ML-RPBE gives the (116) surface of ThZnGe2 [I4/mmm, No. 139] a H adsorption energy (RPBE) of -0.25 eV.
an ML model of a dielectric-dependent hybrid with spin–orbit coupling gives a strontium stannate/sodium antimonate heterostructure on a (001) SrTiO3 substrate (remark: this method failed a lab check) an electron barrier from SrSnO3 into NaSbO3 of -1.59 eV.
an ML model of a dielectric-dependent hybrid with spin–orbit coupling predicts that a β-Al1.5In0.25Lu0.25O3/β-Al1.25In0.25Ga0.5O3 heterostructure on a (−201) β-Ga2O3 substrate (remark: this method failed a lab check) has an electron barrier from β-Al1.5In0.25Lu0.25O3 into β-Al1.25In0.25Ga0.5O3 of -0.50 eV.
ML-DFT (r2SCAN) predicts that the (0001) surface of CaNb4O11 [P6_322, No. 182] has a VBM depth below vacuum of 7.42 eV.
ML-DFT (r2SCAN) gives Ba3Al4 [Cmcm, No. 63] a plasma frequency of 1.96 eV.
ML-hybrid DFT (HSE06) gives VGa2Te4Pb [C2/m, No. 12] a predicted band gap Eg of 1.04 eV.
ML-HSE06 with spin–orbit coupling predicts that a zinc selenide/HgxZn1−xS (x = 0.125) heterostructure on a (110) GaP substrate (remark: this method failed a lab check) has an electron barrier from ZnSe into Hg0.125Zn0.875S of -0.23 eV.
ML-r²SCAN+rVV10 gives FrBaTaSe4 [P2_1/m, No. 11] a predicted band gap Eg of 2.45 eV.
ML-HSE06 on a learned potential's paths predicts that diffusion of interstitial Cl in US4Cl [P1, No. 1] (ion charge: 1, path: the easiest) has an Em of 0.49 eV.
ML-r²SCAN+rVV10 predicts that the (102) surface of IrBi2 [Pnnm, No. 58] has a vacuum work function of 4.33 eV.
ML-hybrid DFT (HSE06) predicts that a Cl-for-O substitution in AgGaCr2O8 [P-3, No. 147] (remark: further charges may be stable) has a (0/+) defect level above the top of the valence band of 1.48 eV.
ML-DFT (r2SCAN) gives InPtCoNi [P-6m2] a plasma frequency of 4.88 eV.
ML-r²SCAN+rVV10 gives glassy Zr–Ge–Te–O (27.3 at.% Zr, 3.3 at.% Ge, 2.7 at.% Te and 66.7 at.% O) (remark: a learned potential made the glass) an energy of formation of -3.27 eV per atom.
ML-r²SCAN with HSE06's shift gives glassy ZrHfSbS (atomic ratio Zr:Hf:Sb:S = 56:18:5:21) (remark: a learned potential made the glass; this method failed a lab check) a predicted optical band gap Eg from the Tauc plot of 2.86 eV.
ML-r²SCAN+rVV10 with HSE06 band edges gives cubic TmMg(100)/tetragonal zirconia(001), lattice match 2 (remark: this method failed a lab check; 4f levels left out) a Schottky barrier height for electrons of 0.80 eV.
ML-DFT (r2SCAN) gives the interface between crystalline MoOs and amorphous hafnium oxide (remark: a learned potential made the glass; this method failed a lab check) an EWF of 4.27 eV.
ML-r²SCAN+rVV10 gives Ba2PtSe [P4/mmm] a CBM effective mass of 0.33 m0.
ML-RPBE predicts that the (10-10) surface of Pd5AgSi3 [P6_3/mcm, No. 193] has an E_ads of OH (RPBE) of -0.57 eV.
ML-DFT (r2SCAN) gives the (01-12) surface of InTiFeAl3 [P-3m1, No. 164] a surface energy γ of 1.32 J m⁻².
an ML model of the study of a defect (r²SCAN+rVV10, against HSE06's band edges) gives an interstitial Fe atom in Sb4Se3S3 [Pmc2_1, No. 26] (remark: further charges may be stable) a defect formation energy (DFE) with EF at the center of the band gap, under defect-favoring growth conditions of 0.80 eV.
ML-DFT (r2SCAN) gives Dy4TiZn [P4/mmm, No. 123] a bulk modulus K of 51.4 GPa.
ML-DFT (r2SCAN) predicts that RbErCu6S5 [P21] has an electronic dielectric permittivity εel (r2SCAN meta-GGA) of 7.72.
ML-r²SCAN with hybrid band edges gives the amorphous P0.6Zr0.4O2.3–Ga2AsSb interface (remark: a learned potential made the glass; this method failed a lab check) a conduction band offset (CBO, P0.6Zr0.4O2.3 relative to Ga2AsSb) of 3.16 eV.
ML-r²SCAN+rVV10 predicts that CeLa2O4Se [P4/mmm] has a predicted band gap Eg of 1.28 eV.